Estimated by a model fitted to DFT

At the estimated r2SCAN+rVV10 level, Pm-3m LuMg(100) on Fd-3m La2Hf2O7(110) (remark: this method failed a lab check: work of separation) shows a separation work of 1.55 J m-2.
At the estimated r2SCAN+rVV10 level, orthorhombic ScSi(001) deposited on monoclinic Y2SiO5(11-1) (remark: this method failed a lab check: work of separation) shows a separation work of 1.41 J m-2.
According to estimated r2SCAN+rVV10, hexagonal WB2(0001) deposited on rhombohedral NaLuS2(0001) (remark: this method failed a lab check: work of separation) has a separation work of 0.63 J m-2.
At the estimated r2SCAN+rVV10 level, monoclinic NbTe2(20-1) deposited on trigonal SrMg2N2(0001) (remark: this method failed a lab check: work of separation) shows a separation work of 0.74 J m-2.
At the estimated r2SCAN+rVV10 level, Pmc21 AlGaN2(010) [wurtzite (10-10)] on R-3m Ba3Nb2O8(0001) shows a separation work of 1.38 J m-2.
At the estimated r2SCAN+rVV10 level, tetragonal Cu2CdSiTe4(110) deposited on orthorhombic CaB2O4(001) shows a separation work of 0.36 J m-2.
According to estimated r2SCAN+rVV10, P6/mmm SrAg5(10-10) on P-62m TaN(11-20) has a separation work of 1.93 J m-2.
At the estimated r2SCAN+rVV10 level, Pm-3m ZrRh3(111) on P63/mmc Ti3Al(0001) shows a separation work of 5.4 J m-2.
According to estimated r2SCAN+rVV10, CsCl-type NdCd(100) deposited on rhombohedral BiI3(0001) (remark: this method failed a lab check: work of separation) has a separation work of 1.41 J m-2.
According to estimated r2SCAN+rVV10, cubic GaSb(110) deposited on orthorhombic Sr2SnS4(100) has a separation work of 0.47 J m-2.
According to estimated r2SCAN+rVV10, orthorhombic TiGe2(111) deposited on tetragonal Sn(100) has a separation work of 1.12 J m-2.
According to estimated r2SCAN+rVV10, perovskite Ti3AlC(100) deposited on cubic KCl(100) (remark: this method failed a lab check: work of separation) has a separation work of 0.42 J m-2.
At the estimated r2SCAN+rVV10 level, cubic LaPt2(111) deposited on rhombohedral In6WO12(0001) (remark: this method failed a lab check: work of separation) shows a separation work of 2.03 J m-2.
According to estimated r2SCAN+rVV10, Re(0001) on SnO(001) (litharge structure) (remark: this method failed a lab check: a work of adhesion's change between two substrates) has an ideal work of separation (W_sep) of 1.62 J m-2.
According to estimated r2SCAN+rVV10, Pt3Sn(111) deposited on CuAl2-structured Ta2Si(112) (remark: this method has passed no lab check, and failed one on pairs that react) has an ideal work of separation (W_sep) of 3.87 J m-2.
At the estimated r2SCAN+rVV10 level, monoclinic Hf2Te(001) deposited on cubic FeNi3(100) shows a separation work of 2.41 J m-2.
At the estimated r2SCAN+rVV10 level, β-W(110) deposited on CsCl-type HoHg(100) shows a separation work of 3.7 J m-2.
According to estimated r2SCAN+rVV10, P4/nmm LaCuOS(001) on I41/a CaMoO4(001) has a separation work of 0.75 J m-2.
According to estimated r2SCAN+rVV10, NiAl(110) deposited on Ti-terminated Mn5Si3-structured Ti5Si3(0001) (remark: this method has passed no lab check, and failed one on pairs that react) has an ideal work of separation (W_sep) of 2.73 J m-2.
According to estimated r2SCAN+rVV10, Fm-3m LaTe(100) on Pnma PbCl2(001) (remark: this method failed a lab check: work of separation) has a separation work of 0.58 J m-2.
According to estimated r2SCAN+rVV10, hexagonal AlN(0001)A deposited on monoclinic MnPS3(001) has a separation work of 1.11 J m-2.
According to estimated r2SCAN+rVV10, hexagonal Tc(10-11) deposited on orthorhombic TcP3(100) (remark: this method failed a lab check: work of separation) has a separation work of 4.12 J m-2.
At the estimated r2SCAN+rVV10 level, hexagonal TiB2(0001) deposited on tetragonal CuAl2(101) shows a separation work of 4.05 J m-2.
According to estimated r2SCAN+rVV10, tetragonal BaSe3(100) deposited on tetragonal AuI(001) has a separation work of 0.21 J m-2.